Properties predicted by machine learning for known or invented materials:

Task: estimate the ML-r2SCAN+rVV10 result for amorphous boron titanium niobium oxynitride (Ti/(B+Ti+Nb) = 0.42, Nb/(B+Ti+Nb) = 0.04, N/(N+O) = 0.25) (remark: a learned potential made the glass).
Answer: energy of formation -2.37 eV atom⁻¹